Compound; Symmetry; Case; Method; Remark; Result
orthorhombic CsKS; Pnma, #62; K self-interstitial (K_i); ML-hybrid DFT (HSE06); further charges may be stable; (+1/0) level's depth below the conduction band minimum 0.08 eV
Ni7PtRh16; P4/mmm; -; ML-DFT (r2SCAN); -; imaginary part of the interband dielectric function at 0.75 eV 86